## amorphous Zr₀.₆₆Nb₀.₃₄OxNy (N/(N+O) = 0.5)
ML-r2SCAN+rVV10 results
remark: a learned potential made the glass
energy of formation from the elements: -2.41 eV per atom

## amorphous S₈₉Te₁₁
ML-r2SCAN+rVV10 results
remark: a learned potential made the glass
energy of formation from the elements: 0.10 eV per atom

## amorphous Al₄₁Ga₁₂Se₄₇
ML-r2SCAN+rVV10 results
remark: a learned potential made the glass
energy of formation from the elements: -0.74 eV per atom

## amorphous Y₀.₈₅Sr₀.₁₅O₁.₄₂₅
ML-r2SCAN+rVV10 results
remark: a learned potential made the glass
energy of formation from the elements: -3.67 eV per atom